Surrogate-model predictions (not simulated directly)

Calculations on monoclinic CsRbCoCl₄ (P2₁/m, #11) with ML-r2SCAN+rVV10 yield an energy of formation of -1.82 eV/atom.

Calculations on 58SiO₂-12.4Ta₂O₅-23.7SrO-5.9Al₂O₃ glass (mol%) with ML-DFT (r2SCAN) (remark: a learned potential made the glass) yield a formation energy of -3.05 eV/atom.

With ML-DFT (r2SCAN), we obtain for trigonal SrZr₄Al₂C₃ (P-3m1, #164) an estimated band gap of 0.00 eV.

With ML-DFT (r2SCAN), we obtain for monoclinic LaYTi₄Ga₄ (P2₁, #4) a plasma frequency of 1.47 eV.

With ML-DFT (r2SCAN), we obtain for AgNO3 (R3c) a hole mass of 4.6 m_e.

Calculations on hexagonal Ag₂InRu₂ (P6₃/mmc, #194) with ML-DFT (r2SCAN) yield a bulk modulus of 134 GPa.

Calculations on the PtTe₂–1L PdS₂ interface with ML-r2SCAN+rVV10 yield a unrelaxed work of separation of 0.29 J/m².

With ML-DFT (r2SCAN), we obtain for orthorhombic Zr₅Co₂SiN (Amm2, #38) a shear modulus of 75 GPa.